Surrogate-model predictions

| formula | space group | case | method | remark | result |
|---|---|---|---|---|---|
| ZrO2 | P42/nmc | carbon hopping via vacancies, tetragonal, on O's site, paired with a vacancy of O, charge -2 | estimated r2SCAN | - | kinetic barrier to long-range diffusion 2.58 eV |
| YOF | R-3m | +2 state of Hf interstitial, rhombohedral | surrogate r2SCAN | - | migration barrier 1.81 eV |
| Hf0.5Zr0.5O2 in hafnia's polar orthorhombic form, with Hf and Zr in alternate (001) planes | - | nearest-neighbour configuration of the Cr interstitial and a vacancy left by a missing Hf atom | estimated HSE06 | - | binding energy for v_Hf(-4) + Cr_i(+2) → v_Hf–Cr_i(-2) 3.84 eV |
| wurtzite GaN | - | As atom occupying a N site paired with a Ni_i interstitial | ML-predicted HSE06 | - | fixed-charge binding energy for As_N(0) + Ni_i(+1) → As_N–Ni_i(+1) 0.31 eV |
| diamond (carbon) | - | vanadium substitutional adjacent to a germanium substitutional | ML-estimated DFT-HSE06 | - | binding energy of the complex (positive = bound) for Fermi energy at the conduction band edge -0.97 eV |
| AlAs | - | interstitial Br atom [+1], zinc-blende | ML-HSE06 | - | long-range migration barrier 1.38 eV |
| sinoite (Si2N2O) | - | nearest-neighbour configuration of one O atom in place of a host N atom and the Zr-on-Si substitution | surrogate HSE06 | - | reaction energy gain for O_N(-1) + Zr_Si(0) → O_N–Zr_Si(-1) 1.51 eV |
| monoclinic HfO2 | - | substitutional Re on the Hf site as a nearest neighbour of the Y_Hf substitutional defect | surrogate HSE06 | shallow levels aren't counted | E(+2/+1) − E_VBM 2.09 eV |
| quartz (SiO2) | P3221 | substitutional Ga on the Si site paired with the Ga_O substitutional defect at nearest-neighbour distance | ML-predicted HSE06 | - | binding energy at E_F = the valence band's top 4.54 eV |
| 2H-WS2 | - | Ag_W substitution paired with a Be interstitial | ML-HSE06 | shallow levels aren't counted | ε(0/-1) − E_V 0.43 eV |
| HfSiO4 | - | As_int in the +5 charge state, zircon-type | ML-predicted r2SCAN | - | diffusion barrier 1.47 eV |
| bulk hexagonal BN | - | substitutional N on the B sublattice beside As replacing a N atom | surrogate HSE06 | - | binding energy (Fermi level at the valence band's top) 1.85 eV |
| TiO2 | - | P on Ti moving with a neighbouring V_Ti with charge -3, rutile | estimated HSE06 | - | energy barrier for diffusion (excluding formation) 1.93 eV |
| GaAs | F-43m | Ni migration by the interstitial mechanism, zinc-blende, charge +2 | ML-predicted r2SCAN | - | migration barrier 0.66 eV |
| α-Al2O3 | - | nearest-neighbour pair of the Sn-on-Al substitution and a single Se atom replacing O | surrogate HSE06 | shallow levels aren't counted | transition level above valence band (+1/-1) 5.71 eV |
| wurtzite ZnO | - | complex of an extra, interstitial H atom and a Ni interstitial | ML-estimated HSE06 | - | neutral-state association energy 0.25 eV |
| CdTe | F-43m | Se migration by the vacancy mechanism, zinc-blende, on Te's site, paired with a vacancy of Te, charge 0 | estimated HSE06 | - | migration barrier 1.69 eV |
| Ge | Fd-3m | 0 state of Ti on interstitial sites, diamond-cubic | ML-predicted r2SCAN | - | migration barrier 1.1 eV |
| wurtzite AlN | - | As_Al-Y_Al pair | ML-predicted HSE06 | shallow levels aren't counted | thermodynamic charge transition level (+2/0) from the valence band 3.08 eV |
| β-Ga2O3 | - | V_O-C_i complex | ML-predicted HSE06 | - | binding energy for all-neutral constituents 1.09 eV |
| SiC | P63mc | Ta migration by the vacancy mechanism, 4H, on Si's site, paired with a vacancy of Si, charge -1 | ML-estimated r2SCAN | - | activation energy for migration 4.26 eV |
| β-Si3N4 | - | 1NN complex of Ca at a site normally held by Si with the C-on-Si substitution | ML-predicted HSE06 | - | pair binding energy for a Fermi level at the conduction band's bottom -1.33 eV |
| bixbyite In2O3 | - | Mg_In-O_i pair | estimated HSE06 | - | binding energy (positive if they attract) (Fermi level at mid-gap) 0.86 eV |
| ZnSe | - | mobile interstitial Mo [+1], zinc-blende | ML-estimated HSE06 | - | migration energy 1.1 eV |
| crystalline InGaZnO4, with Ga and Zn ordered in rows | - | Si occupying one O site as a nearest neighbour of O substituting for Zn | surrogate HSE06 | - | binding energy in the neutral charge state 3.83 eV |
| SrTiO3 | I4/mcm | interstitial Al diffusion, tetragonal, charge +3 | ML-r2SCAN | - | activation energy for migration 0.95 eV |
| zinc-blende GaP | - | single Re atom replacing Ga and Mo at a site normally held by Ga side by side | ML-predicted HSE06 | - | complex binding energy for total charge -2 0.15 eV |
| bcc Mo | - | Cd(Mo) diffusing via V(Mo) | estimated r2SCAN | - | migration barrier 1.57 eV |
| zinc-blende SiGe | F-43m | complex of tin on the germanium site and a V_Si vacancy, an ordered alloy | ML-HSE06 | - | binding energy (positive if they attract) (Sn_Ge(0) + v_Si(0) → Sn_Ge–v_Si(0)) 0.78 eV |
| Sc2O3 | Ia-3 | interstitial Be atoms in the +2 charge state, bixbyite | ML-predicted HSE06 | - | migration barrier 1.82 eV |
| silicon | - | Pt on Si's site next to interstitial Cr | ML-HSE06 | shallow levels aren't counted | thermodynamic charge transition level (+1/0) from the valence band 0.36 eV |
| zinc-blende InP | F-43m | As_In-C_In pair | ML-estimated HSE06 | shallow levels aren't counted | +1/-1 charge-state transition energy above the VBM 1.35 eV |